Estimated by a model fitted to DFT

formula, functional, remark, W_sep [J m⁻²]
Fm-3m KI(100) on P-3m1 SrZn2As2(0001), ML-estimated r2SCAN+rVV10, -, 0.4
hexagonal NbN(10-12) deposited on hexagonal TaB2(10-11), ML-estimated r2SCAN+rVV10, -, 3.6
R-3m Sb(01-15) on Fm-3m Ni(100), ML-estimated r2SCAN+rVV10, -, 2.5
cubic Pt(100) deposited on tetragonal Cu2CdGeTe4(103), ML-estimated r2SCAN+rVV10, this method failed a lab check: work of separation, 2.7
cubic Nb3Sn(100) deposited on hexagonal NiSb(10-10), ML-estimated r2SCAN+rVV10, -, 2.7
trigonal HfTe2(0001) deposited on tetragonal RbAgO(110), ML-estimated r2SCAN+rVV10, this method failed a lab check: work of separation, 0.4
hexagonal Ta3AlC2(0001) deposited on orthorhombic InS(101), ML-estimated r2SCAN+rVV10, this method failed a lab check: work of separation, 3
cubic GaSb(100) deposited on cubic ZnSe2(100), ML-estimated r2SCAN+rVV10, -, 1.2
cubic YIr2(110) deposited on orthorhombic NiSb2(010), ML-estimated r2SCAN+rVV10, -, 2.9
Im-3m Cr(110) on Pnma P2O5(100), ML-estimated r2SCAN+rVV10, this method failed a lab check: work of separation, 0.4
trigonal TiSe2(0001) deposited on hexagonal CdBr2(0001) [4H polytype], ML-estimated r2SCAN+rVV10, this method failed a lab check: work of separation, 0.2
Pt3Sn(111)/zinc blende-type SiC(110), ML-estimated r2SCAN+rVV10, this method failed its lab check, 3.3